ML estimates

We ran ML-r2SCAN+rVV10 with HSE06 band edges on R-3m Y2C(10-14) on F-43m BP(110) (remark: this method failed a lab check) and found that its φBn is 1.1 eV.

We ran ML-DFT (r2SCAN) on Cr6LuSi (Pm-3) and found that its elastic shear modulus is 87 GPa.